Estimates, from a fitted model

compound | ML-estimated bandgap [electron volts]
Rb0.25Cs0.75Cd4In5Te12 | 1.4
Ta3CuCSe3N4 | 1.2
BaScSeF | 1.1
Na4MgGe2Se5.76Te0.24 | 2.5
CsGe0.95Ir0.05B3O7 | 4.6
CdCs2S2 | 3.5
Cu1.92Na0.08FeSnTe4 | 0.75
B2I6KSc (space group No. 4) | 2.4
Ba2Bi2Eu | 0.46
CrS2 (chromium disulfide) | 0.9
La0.99Ce0.01Br3 | 5.3
Sn0.85Cu0.15O | 1.7
CsHo2Ag3O5 | 2.9
In0.46Sb1.54Se2.65S0.35 | 1.1
HfS1.6Se0.4 | 1.7
Zr0.47Ta1.53N3.03O0.12 | 1.5
Li0.6Cs0.4Cl | 8.4
AgCr0.25Ga0.75O2 (space group No. 166) | 2.5
In3KSe5 | 2.1
KS3ScTl (space group No. 63) | 2.0
Hg2Si0.2Ge0.8Se4 | 1.3
Cl6I6O20Pt | 2.3
LiO6Te2Y (space group No. 62) | 3.9
Al0.01Cd0.99As0.01Te0.99 | 1.5